Task: estimate the ML-r²SCAN result for orthorhombic BaCu2(PO4)2·H2O (P212121).
Answer: optical dielectric constant calculated with r2SCAN 3.32